A fitted model's guesses for possibly hypothetical materials.

At the ML-DFT (r2SCAN) level, the BeK$_3$H$_5$(321) surface in I4/mcm, no. 140 shows a direction-averaged surface stress (tensile positive) of 0.0 N/m.

At the ML-r2SCAN+U level, the Fe$_3$AlO$_6$(01-2) surface in P-1, no. 2 shows a direction-averaged surface stress (tensile positive) of 1.2 N/m.

At the ML-DFT (r2SCAN) level, the (001) surface of Sr3Mg2Sn2 in Immm shows a direction-averaged surface stress (tensile positive) of 0.6 N/m.

According to ML-DFT (r2SCAN), the Ba$_5$GeBi$_2$(100) surface in Pnma, no. 62 has a direction-averaged surface stress (tensile positive) of 0.5 N/m.

According to ML-DFT (r2SCAN), the Au$_5$Cu$_2$Ca$_{30}$N$_3$(10-10) surface in P-62m, no. 189 has a direction-averaged surface stress (tensile positive) of 0.2 N/m.

According to ML-r2SCAN+rVV10, the Dy$_2$Si$_8$H$_{12}$BrO$_{12}$F(112) surface in P1, no. 1 has a direction-averaged surface stress (tensile positive) of 0.2 N/m.

According to ML-r2SCAN+U, the (101) surface of GdWO4 in I41/amd has a direction-averaged surface stress (tensile positive) of 0.4 N/m.

According to ML-DFT (r2SCAN), the B1 Br2 H4 K1 Zn1 (10-1) surface in P2_1/m has a direction-averaged surface stress (tensile positive) of 0.0 N/m.